Every entry in this file is a machine-learned estimate of what the listed functional would return, not a calculated or measured result. Some random noise has been added.

Our estimated DFT-r2SCAN estimate of the relaxed separation energy per unit area for Sn (100) deposited over 7.9e14 atoms/cm² of Cl on MoN (0001) (δ-MoN type) (remark: not checked against measurements) is 0.9 J m⁻².
Estimated DFT-r2SCAN film-substrate work of separation (including relaxation, with the impurity remaining on the surface where it is more stable) for TiAl-terminated Ti3AlN (111) (antiperovskite type) coated with Nb (110), with 8.0 Mg atoms per square nanometre at the boundary (remark: not checked against measurements): about 1.9 J m⁻².
The estimated DFT-HSE06 value of the binding energy (positive if they attract) (between neutral defects) for H on O's site next to interstitial O in ceria (CeO2) (Fm-3m) is about 2.4 eV.
The estimated DFT-r2SCAN interfacial segregation energy for a single Al interstitial at the junction of Pt and SiGe (100) (remark: an idealized interface) is -3.56 eV.
Estimated DFT-HSE06 puts the association energy (neutral pair from neutral constituents, positive = bound) for a Hf_{Ge}-N_{Si} pair in zinc-blende SiGe (an ordered alloy) at about 2.6 eV.
The segregation energy (minimum dopant energy over interface sites minus its energy within the semiconductor) that estimated DFT-r2SCAN assigns to the PdSi/Ge (111) heterointerface hosting B occupying one Ge site (remark: an idealized interface) is -0.61 eV.
The value we adopt for the estimated DFT-r2SCAN segregation energy (negative when the best interface site is more stable than a site inside the semiconductor) of an interstitial H atom at the plane of contact between Er3Si5 and Si (110) (remark: an idealized interface) is -1.8 eV.
We report the estimated r²SCAN+rVV10 work of separation (relaxed, with the impurity staying on whichever surface gives the lower energy) for the Au (001)-on-YF3 (111) (β-YF3 type) interface carrying Cr at a coverage of 0.93 ML (remark: this method failed a lab check: a work of adhesion's change between two substrates) as 0.9 J m⁻².
